Surrogate-model predictions

Crystal  Method  Remark  Result
cubic MgPd (110)/cubic YSe (100) interface  ML-estimated r2SCAN+rVV10  -  ideal work of separation (W_sep) 1.29 J/m²
Mo (110) on Si-terminated A15-type V3Si (111)  ML-estimated r2SCAN+rVV10  this method has passed no lab check, and failed one on pairs that react  separation work 4.53 J/m²
tetragonal BaTiO3 (210)/cubic NbRuSb (110) interface  ML-estimated r2SCAN+rVV10  -  ideal work of separation (W_sep) 1.75 J/m²
P63/mmc Co(10-10) on C2/m CuAl(10-1)  ML-estimated r2SCAN+rVV10  -  ideal work of separation (W_sep) 3.92 J/m²
orthorhombic FeAl6 (111)/rhombohedral Sr2NI (0001) interface  ML-estimated r2SCAN+rVV10  this method failed a lab check: work of separation  ideal work of separation (W_sep) 0.23 J/m²
CsCl-type TbMg (110)/body-centered cubic Mo (110) interface  ML-estimated r2SCAN+rVV10  -  ideal work of separation (W_sep) 3.03 J/m²
P42/mnm IrO2(110) on P63/mmc Li3P(10-10)  ML-estimated r2SCAN+rVV10  this method failed a lab check: work of separation  ideal work of separation (W_sep) 1.95 J/m²
hexagonal MgB2 (10-11)/hexagonal ZrNi3 (10-10) interface  ML-estimated r2SCAN+rVV10  -  ideal work of separation (W_sep) 3.84 J/m²
cubic Cs2GeF6 (110)/trigonal Mg3Nb6O11 (11-20) interface  ML-estimated r2SCAN+rVV10  -  ideal work of separation (W_sep) 0.88 J/m²
tetragonal TiGa3 (001)/tetragonal LaCuOSe (102) interface  ML-estimated r2SCAN+rVV10  this method failed a lab check: work of separation  ideal work of separation (W_sep) 1.43 J/m²
P-3m1 Ba3MgNb2O9(01-11) on P4mm BaTiO3(100)  ML-estimated r2SCAN+rVV10  -  ideal work of separation (W_sep) 2.86 J/m²
body-centered cubic W (100)/defect chalcopyrite ZnAl2Se4 (001) interface  ML-estimated r2SCAN+rVV10  this method failed a lab check: work of separation  ideal work of separation (W_sep) 2.4 J/m²
tetragonal Mo2N (101)/cubic perovskite RbCaF3 (110) interface  ML-estimated r2SCAN+rVV10  this method failed a lab check: work of separation  ideal work of separation (W_sep) 1.02 J/m²
cubic LiZn (110)/trigonal Ta2C (01-11) interface  ML-estimated r2SCAN+rVV10  -  ideal work of separation (W_sep) 2.48 J/m²
orthorhombic CaAg (010)/α-BaCu2Se2 (001) interface  ML-estimated r2SCAN+rVV10  this method failed a lab check: work of separation  ideal work of separation (W_sep) 1.87 J/m²
AlB2-type ThNi2 (10-10)/tetragonal Ti2N (110) interface  ML-estimated r2SCAN+rVV10  -  ideal work of separation (W_sep) 5.21 J/m²
cubic LaNi2 (100)/bct In (110) interface  ML-estimated r2SCAN+rVV10  -  ideal work of separation (W_sep) 2.4 J/m²
B32 LiGa (110)/H-phase Ti2AlN (10-10) interface  ML-estimated r2SCAN+rVV10  -  ideal work of separation (W_sep) 1.44 J/m²
SiC (100) [F-43m]/cubic CoCr2O4 (100) interface  ML-estimated r2SCAN+rVV10  -  ideal work of separation (W_sep) 6.67 J/m²
cubic MgPd (111)/B2 TmTl (111) interface  ML-estimated r2SCAN+rVV10  -  ideal work of separation (W_sep) 2.6 J/m²
I4/mcm W2B(101) on I4/mmm NbGa3(112)  ML-estimated r2SCAN+rVV10  -  ideal work of separation (W_sep) 3.89 J/m²
P63/mcm Hf5Al3N(10-10) on P21/m HfTe3(001)  ML-estimated r2SCAN+rVV10  -  ideal work of separation (W_sep) 1.77 J/m²
P-3m1 Sc2C(01-11) on Pnma PtGe(001)  ML-estimated r2SCAN+rVV10  -  ideal work of separation (W_sep) 2.9 J/m²
I41/amd NbBO4(110) on Fd-3m Ge(100)  ML-estimated r2SCAN+rVV10  -  ideal work of separation (W_sep) 0.81 J/m²